Estimates, from a fitted model

For each compound: ML-estimated bandgap [eV]; ML-estimated modulus of compression [GPa]; ML-estimated formation enthalpy [eV/atom]; ML-estimated modulus of rigidity [gigapascals]; ML-estimated dielectric constant
YMoF6, 4.1, 60, -3.43, 29, 4.69
In2P0.94As0.06O5, 3.8, 108, -2.19, 49, 12.2
Eu4AlSbO9, 2.6, 128, -3.14, 53, 14.9
K2La2Sb1.25As0.75S9, 2.3, 27.0, -1.27, 14, 13.2
Rb1.7K0.3Te, 2.6, 13.3, -1.20, 5.8, 5.9
Bi2As3F15, 4.7, 19.0, -2.20, 13, 15.7
KMoO3F, 3.8, 29.4, -2.32, 15, 8.0
Fe0.06Al0.94O2SeS2Cl5, 2.8, 10.0, -1.07, 5.6, 4.48